Estimates, from a fitted model

Columns: ML-estimated high-frequency dielectric constant; ML-estimated band gap [electron volts]; ML-estimated formation enthalpy [eV/atom]; ML-estimated coefficient of thermal conductivity [W m⁻¹ K⁻¹]
SiTe2O6: 3.80, 4.6, -1.76, 3.19
cubic BiH3 (No. 198): 6.6, 2.4, 0.26, 3.75
MnBi0.1Sb1.9Te4: 30.2, 0.17, -0.25, 1.14
Rb3N: 5.0, 1.1, 0.08, 1.26
orthorhombic ZnCu0.01O0.99 (No. 62): 3.73, 3.2, -1.80, 29.8
Fe2S3O8: 3.07, 3.2, -1.42, 2.59
CrAuS4: 10.8, 0.8, -0.43, 4.39
CoMnF5: 2.51, 3.4, -2.53, 2.49
Co4GeS8: 11.9, 0.73, -0.52, 4.13
CsAs3: 6.3, 1.4, -0.32, 0.98
ClF5 (C2/c): 2.36, 5.0, -0.71, 1.12
Fe0.75Mg0.75Al1.44Cu0.06O4: 3.58, 2.5, -2.89, 8.8
potassium gallium disulfide (KGaS2): 4.07, 3.7, -1.26, 2.77
monoclinic auric iodide (AuI3) (No. 14): 10.1, 1.1, -0.06, 0.71
B0.512Al0.128In0.13Ga0.23N: 4.55, 4.1, -0.89, 7.5
CaV2Na2O7: 3.17, 3.2, -2.60, 2.27
RbCd2InS4: 4.58, 2.6, -0.93, 1.64
CeP12N4 (Im-3): 9.7, 1.1, -0.30, 7.3
Ca0.9Cu0.1O: 3.61, 3.2, -3.02, 5.9
CrCuTe2: 14.6, 0.19, -0.31, 1.37
Pt0.89Er0.11O1.9: 9.2, 1.4, -0.90, 12.2
AlO: 3.86, 3.6, -2.82, 22.5
Rb2VNaSe4: 4.50, 1.7, -1.11, 0.68
Mg2HgF5: 2.32, 4.4, -3.10, 2.67
Sr2Ca2Fe12O22: 5.1, 1.9, -2.08, 4.36
CdSi2Se5: 6.1, 2.6, -0.61, 1.26
K9SmS6: 3.35, 2.8, -1.50, 1.37
Rb3Gd3Te2O12: 3.50, 3.9, -2.51, 2.06
KYZnBr3Cl3: 2.98, 5.0, -2.01, 0.77
Ge0.96P0.04: 15.9, 0.69, -0.01, 9.5
tetragonal Rb2HgS2 (No. 139): 3.65, 3.0, -0.96, 0.93
P4Te7: 22.1, 1.1, 0.05, 1.71